ordered Cs2Rb0.5Li0.5FeF6 [R-3m], Cs–Rb antisite pair, charge: 0 | ML-r2SCAN+U | total energy change on exchanging the positions of two nearby atoms 0.56 eV
MgLa4Ge2 [Cc], Ge–Mg antisite pair, charge: 0 | ML-r2SCAN | total energy change on exchanging the positions of two nearby atoms 0.57 eV
MgBaSbF [P4/nmm], Sb–Mg antisite pair, charge: 0 | ML-r2SCAN | total energy change on exchanging the positions of two nearby atoms 4.70 eV
AlIrZr [P-3m1], Ir–Zr antisite pair, charge: 0 | ML-r2SCAN | total energy change on exchanging the positions of two nearby atoms 3.15 eV